Estimates from a network trained on simulations for possibly hypothetical materials.

ML-r²SCAN run on AuCaGaSr in Amm2 finished: −Re(ε)/Im(ε) at a wavelength of 633 nm = 0.75
ML-r²SCAN run on PdRu2Rh15 in P-31m finished: −Re(ε)/Im(ε) at a wavelength of 633 nm = 1.07
ML-r²SCAN run on Ag3Sr9V2Zn4 in I212121 finished: −Re(ε)/Im(ε) at a wavelength of 633 nm = 0.56
ML-r²SCAN run on AlZn7 in Fm-3m finished: −Re(ε)/Im(ε) at a wavelength of 633 nm = 4.91
ML-r²SCAN run on Al3CuSr in I4mm finished: −Re(ε)/Im(ε) at a wavelength of 633 nm = 0.18
ML-r2SCAN+rVV10 run on CaRh2Sr2Y in Pnma finished: −Re(ε)/Im(ε) at a wavelength of 633 nm = 0.11
ML-r²SCAN run on AuGa8La2Ti12Zn3 in I-4m2 finished: −Re(ε)/Im(ε) at a wavelength of 633 nm = 0.03
ML-r²SCAN run on AlMn2Mo in Fm-3m finished: −Re(ε)/Im(ε) at a wavelength of 633 nm = 0.01
ML-r²SCAN run on Ce3Zn in Pm-3m finished: −Re(ε)/Im(ε) at a wavelength of 633 nm = 0.46
ML-r²SCAN run on La2CuAu4Ga3 in P-4m2 finished: −Re(ε)/Im(ε) at a wavelength of 633 nm = 0.39
ML-r²SCAN run on Mn2Al2Zn5GaRh2 in P-1 finished: −Re(ε)/Im(ε) at a wavelength of 633 nm = 0.04
ML-r²SCAN run on Ag5Mg2Zn4 in C2/m finished: −Re(ε)/Im(ε) at a wavelength of 633 nm = 0.92
ML-r²SCAN run on Ir2Si in Pnma finished: −Re(ε)/Im(ε) at a wavelength of 633 nm = 0.00
ML-r²SCAN run on Cu3Ge2Sr in C2/m finished: −Re(ε)/Im(ε) at a wavelength of 633 nm = 0.32
ML-r2SCAN+rVV10 run on BiCaSnTe in Fmmm finished: −Re(ε)/Im(ε) at a wavelength of 633 nm = 0.30
ML-r²SCAN run on BaIr3Ga4 in P-3 finished: −Re(ε)/Im(ε) at a wavelength of 633 nm = 0.13
ML-r²SCAN run on Al5BaN6 in Cm finished: −Re(ε)/Im(ε) at a wavelength of 633 nm = 0.00
ML-r²SCAN run on Ge3Sc2Si in Pmm2 finished: −Re(ε)/Im(ε) at a wavelength of 633 nm = 0.11
ML-r²SCAN run on Ag4In8Pt in I4/mmm finished: −Re(ε)/Im(ε) at a wavelength of 633 nm = 1.08
ML-r²SCAN run on SiSr in Cmcm finished: −Re(ε)/Im(ε) at a wavelength of 633 nm = 0.02
ML-r2SCAN+rVV10 run on Cr6CoRhSe8 in P2/c finished: −Re(ε)/Im(ε) at a wavelength of 633 nm = 0.00
ML-r²SCAN run on Ni8TeAs2 in C2/m finished: −Re(ε)/Im(ε) at a wavelength of 633 nm = 0.23
ML-r²SCAN run on AsLa10Sn6Zn5 in Pmm2 finished: −Re(ε)/Im(ε) at a wavelength of 633 nm = 0.00
ML-r2SCAN+rVV10 run on BiIn2Yb in I-4m2 finished: −Re(ε)/Im(ε) at a wavelength of 633 nm = 0.52